Calculated results with some random noise added

When a complex of a vacant O site and the H_i defect at nearest-neighbour separation in HfO2 (Pca21) is calculated with approximate HSE06 (remark: the atom fills the vacancy), the binding energy at E_F = mid-gap is 1.02 eV.